Machine-learning estimates, not calculations

formula  method  remark  work of interfacial separation [J m⁻²]
cubic Au(100)/rhombohedral BaGeF6(11-20) interface  ML-estimated r²SCAN+rVV10  this method failed a lab check: work of separation  0.36
tetragonal Nb4O5(100)/orthorhombic MgTi2O5(001) interface  ML-estimated r²SCAN+rVV10  this method failed a lab check: work of separation  2.56